compound	theory	remark	conduction band discontinuity ΔE_c (positive if higher in N₂Zn₂O₇) [eV]
amorphous N₂Zn₂O₇ on top of SiGe	ML-r2SCAN with hybrid band edges	a learned potential made the glass; this method failed a lab check	1.60